junction between AlₓGa₁₋ₓAs (x = 0.8125) and InₓAl₁₋ₓAs (x = 0.8125) (substrate: In₀.₀₄₅Ga₀.₉₅₅As(110)); ML-HSE06 with spin–orbit coupling (remark: this method failed a lab check); VBM of Al₀.₈₁₂₅Ga₀.₁₈₇₅As relative to In₀.₈₁₂₅Al₀.₁₈₇₅As: -0.7 eV
AuAl2 on Si(110), with segregated Mg; ML-DFT (r2SCAN); specific interface energy γi: 0.9 J/m2